Q: What does ML-r²SCAN+rVV10 give for non-crystalline InSnZrZnOx (In:Sn:Zr:Zn = 50:30:14:6) (remark: a learned potential made the glass)?
A: The density is 6.5 g/cm³.

Task: estimate the ML-r²SCAN+rVV10 result for amorphous Ge30Se46Te24 (remark: a learned potential made the glass).
Answer: density 4.6 g/cm³

Task: estimate the ML-r²SCAN+rVV10 result for non-crystalline Ge–Te–Se (38 at.% Ge, 5 at.% Te and 57 at.% Se) (remark: a learned potential made the glass).
Answer: density 4.5 g/cm³

Task: estimate the ML-r²SCAN result for a-Co–Nb–Ni (58 at.% Co, 28 at.% Nb and 14 at.% Ni) (remark: a learned potential made the glass).
Answer: density 8.9 g/cm³

Task: estimate the ML-r²SCAN+rVV10 result for non-crystalline Si-B-Ca-Al-O-N (cation ratio Si:B:Ca:Al = 39:29:16:16, N/(N+O) = 0.1) (remark: a learned potential made the glass).
Answer: density 2.5 g/cm³

Q: What does ML-r²SCAN give for a-Cu–Ta–Zr–P (52 at.% Cu, 16 at.% Ta, 14 at.% Zr and 18 at.% P) (remark: a learned potential made the glass)?
A: The density is 9.2 g/cm³.

Task: estimate the ML-r²SCAN+rVV10 result for non-crystalline Si-Ba-O-N (cation ratio Si:Ba = 76:24, N/(N+O) = 0.19) (remark: a learned potential made the glass).
Answer: density 3.4 g/cm³

Task: estimate the ML-r²SCAN+rVV10 result for non-crystalline TaNbLaOx (Ta:Nb:La = 57:31:12) (remark: a learned potential made the glass).
Answer: density 6.4 g/cm³

Q: What does ML-r²SCAN+rVV10 give for amorphous Zr72Cr17Y6Hf5 oxide (remark: a learned potential made the glass)?
A: The density is 5.6 g/cm³.

Task: estimate the ML-r²SCAN+rVV10 result for non-crystalline Ge–As–Se (20 at.% Ge, 21 at.% As and 59 at.% Se) (remark: a learned potential made the glass).
Answer: density 4.3 g/cm³

Q: What does ML-r²SCAN+rVV10 give for non-crystalline zirconium barium strontium oxide (Ba/(Zr+Ba+Sr) = 0.13, Sr/(Zr+Ba+Sr) = 0.07) (remark: a learned potential made the glass)?
A: The density is 5.3 g/cm³.

Q: What does ML-r²SCAN+rVV10 give for non-crystalline Si-Zr-Al-O-N (cation ratio Si:Zr:Al = 71:24:5, N/(N+O) = 0.5) (remark: a learned potential made the glass)?
A: The density is 3.5 g/cm³.

Q: What does ML-r²SCAN+rVV10 give for non-crystalline Sr-La-O-N (cation ratio Sr:La = 79:21, N/(N+O) = 0.85) (remark: a learned potential made the glass)?
A: The density is 4.4 g/cm³.

Q: What does ML-r²SCAN+rVV10 give for amorphous Si64B20Zn10Al6 oxide (remark: a learned potential made the glass)?
A: The density is 2.4 g/cm³.

Task: estimate the ML-r²SCAN result for a-Ni–Mo–Si (76 at.% Ni, 11 at.% Mo and 13 at.% Si) (remark: a learned potential made the glass).
Answer: density 8.6 g/cm³

Q: What does ML-r²SCAN+rVV10 give for non-crystalline Hf-Mg-O-N (cation ratio Hf:Mg = 66:34, N/(N+O) = 0.5) (remark: a learned potential made the glass)?
A: The density is 8.2 g/cm³.

Q: What does ML-r²SCAN+rVV10 give for non-crystalline SnGaOx (Sn:Ga = 73:27) (remark: a learned potential made the glass)?
A: The density is 6.3 g/cm³.

Task: estimate the ML-r²SCAN+rVV10 result for amorphous 64SiO2-36TiO2 (mol%) (remark: a learned potential made the glass).
Answer: density 2.6 g/cm³

Q: What does ML-r²SCAN+rVV10 give for non-crystalline Ge–Sb–S (24 at.% Ge, 35 at.% Sb and 41 at.% S) (remark: a learned potential made the glass)?
A: The density is 4.4 g/cm³.

Task: estimate the ML-r²SCAN result for a-Zr–B (66 at.% Zr and 34 at.% B) (remark: a learned potential made the glass).
Answer: density 6.1 g/cm³

Q: What does ML-r²SCAN+rVV10 give for amorphous Ti58Al42 oxide (remark: a learned potential made the glass)?
A: The density is 3.7 g/cm³.

Q: What does ML-r²SCAN give for a-Fe–Al–Ti (44 at.% Fe, 42 at.% Al and 14 at.% Ti) (remark: a learned potential made the glass)?
A: The density is 5.1 g/cm³.

Task: estimate the ML-r²SCAN result for a-Ni–Zr–Al (65 at.% Ni, 18 at.% Zr and 17 at.% Al) (remark: a learned potential made the glass).
Answer: density 7.5 g/cm³

Task: estimate the ML-r²SCAN+rVV10 result for non-crystalline PSrOx (P:Sr = 54:46) (remark: a learned potential made the glass).
Answer: density 3.7 g/cm³

Task: estimate the ML-r²SCAN+rVV10 result for non-crystalline As–P–Se (6 at.% As, 15 at.% P and 79 at.% Se) (remark: a learned potential made the glass).
Answer: density 4.0 g/cm³

Q: What does ML-r²SCAN+rVV10 give for non-crystalline AlZrSiOx (Al:Zr:Si = 47:44:9) (remark: a learned potential made the glass)?
A: The density is 4.3 g/cm³.

Q: What does ML-r²SCAN+rVV10 give for amorphous Zn61Y20Ge19 oxide (remark: a learned potential made the glass)?
A: The density is 5.3 g/cm³.

Q: What does ML-r²SCAN+rVV10 give for amorphous Sb21Zn7Te72 (remark: a learned potential made the glass)?
A: The density is 5.8 g/cm³.

Task: estimate the ML-r²SCAN+rVV10 result for non-crystalline ZnGeSiWOx (Zn:Ge:Si:W = 64:22:7:7) (remark: a learned potential made the glass).
Answer: density 5.2 g/cm³

Task: estimate the ML-r²SCAN+rVV10 result for amorphous Ga48Zn40W12 oxide (remark: a learned potential made the glass).
Answer: density 5.6 g/cm³

Task: estimate the ML-r²SCAN+rVV10 result for non-crystalline AlCaOx (Al:Ca = 67:33) (remark: a learned potential made the glass).
Answer: density 3.0 g/cm³

Q: What does ML-r²SCAN+rVV10 give for non-crystalline SiTiNbOx (Si:Ti:Nb = 62:35:3) (remark: a learned potential made the glass)?
A: The density is 2.7 g/cm³.